* Pb0.5Sr0.5TiO3/PbGeO3, pseudomorphic on Sr0.5Pb0.5HfO3(001): an ML model of a dielectric-dependent hybrid + spin-orbit coupling (remark: this method failed a lab check) valence band offset (Sr0.5Pb0.5TiO3 relative to PbGeO3) 0.1 eV
* Ga0.25Al0.75As/Al0.375Ga0.625As0.5625P0.4375, pseudomorphic on Mg(110): ML-HSE06 + spin-orbit coupling (remark: this method failed a lab check) valence band offset (Al0.75Ga0.25As relative to Al0.375Ga0.625As0.5625P0.4375) -0.1 eV
* NaLi2As (#62), C_As center: ML-HSE06 (remark: further charges may be stable) acceptor ionization energy (-/0) 0.8 eV
* Ba0.5Pb0.5Hf0.5Ti0.5O3/LaScO3, pseudomorphic on SrHfO3(001): an ML model of a dielectric-dependent hybrid + spin-orbit coupling (remark: this method failed a lab check) valence band offset (Ba0.5Pb0.5Hf0.5Ti0.5O3 relative to LaScO3) 0.5 eV
* Mg3La/GaN(10-10) Schottky contact: ML-r²SCAN interface energy -0.3 J m⁻²
* In0.5Al0.3125Ga0.1875As/InP0.5625As0.4375, pseudomorphic on InP(001): ML-HSE06 + spin-orbit coupling (remark: this method failed a lab check) conduction band offset (InAs0.4375P0.5625 relative to In0.5Al0.3125Ga0.1875As) -0.2 eV
* amorphous As-Ge-Se (33 at.% Ge and 33 at.% Se, balance As): ML-r2SCAN+rVV10 (remark: a learned potential made the glass) modulus of elasticity in tension 32 GPa
* amorphous Sb75Zr25 oxide: ML-r2SCAN+rVV10 (remark: a learned potential made the glass) formation energy per atom (E_form) -2.0 eV per atom
* CdS/MgS, pseudomorphic on InP(110): ML-HSE06 + spin-orbit coupling (remark: this method failed a lab check) conduction band offset (MgS relative to CdS) 1.3 eV
* Ba3Co3SnAu2 (#59): an ML model of the bands' velocities (r2SCAN, with PBEsol's spin-orbit correction) Drude plasma frequency calculated with r2SCAN 1.8 eV
* KLi3(PoO3)2 (#1): ML-HSE06 estimated electronic band gap 4.1 eV
* amorphous silicon calcium oxide (Ca/(Si+Ca) = 0.26): ML-r2SCAN with HSE06's shift (remark: a learned potential made the glass; this method failed a lab check) estimated optical gap E_opt from Tauc extrapolation 6.7 eV
* Be8Cr2SiGeN12 (Pm), temperature: 300: ML-r²SCAN direction-averaged phonon thermal conductivity of the isotopically pure crystal at 300 K from the Boltzmann transport equation with r2SCAN 61 W/m-K
* ScSi on Cd2SeTe(001): ML-r²SCAN interface energy -0.5 J m⁻²
* NiAs on ZnTe(001): ML-r²SCAN interface energy 1.0 J m⁻²
* SrY2Si2O7F2 (P-1), (001) surface, from the bulk band edges: ML-r²SCAN valence band maximum below the vacuum level 6.6 eV
* LiSbTeO6 (R3), N on O's site: ML-HSE06 (remark: further charges may be stable) acceptor ionization energy (-/0) 2.9 eV
* Sc3Si5/AlN(000-1) Schottky contact: ML-r2SCAN with HSE06 band edges (remark: this method failed a lab check) ΦBn 1.8 eV
* Ga0.75In0.25As/MgSe0.5625S0.4375, pseudomorphic on GaAs(001): ML-HSE06 + spin-orbit coupling (remark: this method failed a lab check) conduction band offset (MgS0.4375Se0.5625 relative to In0.25Ga0.75As) 0.7 eV
* SrPd6Cu6 (Immm), (010) surface: an ML model of the study of adsorption in HSE06 (starting from r2SCAN+rVV10's structures) ΔE_ads(CO) at the HSE06 level -1.6 eV
* amorphous SiTaON (31.2 at.% Si, 3.9 at.% Ta, 50.6 at.% O and 14.3 at.% N): an ML model of a learned potential specific mass 3.1 g cm⁻³
* amorphous Si62Ti21Mg17 oxide: ML-r²SCAN (remark: a learned potential made the glass) estimated band gap Eg including band-tail states 3.1 eV
* Zr5Ta3Cu6W2Se23 (#186): ML-r2SCAN+rVV10 estimated electronic band gap 0.0 eV
* Nb, Ta as a dilute alloying solute: ML-r²SCAN solution energy E_sol (elemental solute reference) 0.0 eV
* RbTaO3 (#12): ML-GGA-PBEsol shear modulus G 30 GPa
* Ba4GeO6 (#167): ML-r²SCAN bulk elastic modulus 85 GPa
* NaMoS2(PS4) (#14): ML-r²SCAN ΔEf -0.7 eV per atom
* SrBe13 (#147): ML-r²SCAN shear modulus G 90 GPa
* Im-3m Nb(110) on top of P-43m Cu3TaSe4(110): ML-r2SCAN+rVV10 with HSE06 band edges (remark: this method failed a lab check) ΦBn 0.9 eV
* amorphous titanium aluminum silicon oxide (Al/(Ti+Al+Si) = 0.4, Si/(Ti+Al+Si) = 0.09): an ML model of a learned potential specific mass 3.6 g cm⁻³
* ordered Ba0.8Ca0.2O (#87), (310) surface plane, from the bulk band edges: ML-r²SCAN valence band maximum below the vacuum level 3.2 eV
* amorphous SiYLaON (28.3 at.% Si, 6.9 at.% Y, 3.1 at.% La, 42 at.% O and 19.7 at.% N): ML-r2SCAN+rVV10 (remark: a learned potential made the glass) formation energy per atom (E_form) -2.5 eV per atom